Estimates, from a fitted model

For each compound: ML-estimated hardness [GPa]; ML-estimated Debye temperature θ_D [K]; ML-estimated bulk modulus [GPa]; ML-estimated total thermal conductivity [W/mK]; ML-estimated fusion temperature [kelvin]
NdFeCo3Al is 5.4 313 120 12 1430
Sn3As4 is 1.74 237 48 13 735
GaPd3 is 2.98 304 170 39 1452
Zr5CuB3 is 13.3 445 140 20 1946
Mn3C2 is 16.4 602 200 13 1705
Ag3Ti is 1.55 260 110 48 1271
Ag0.72Cd0.28 is 1.40 216 90 190 989
Hf0.33Zr0.67B2 is 20.1 819 240 110 3517